# Values estimated by a neural network for real and hypothetical materials (not simulated directly)

ML-r2SCAN+D3 predicts that amorphous Si16As7Te77 (remark: a learned potential made the glass) has a formation energy of 0.07 eV per atom.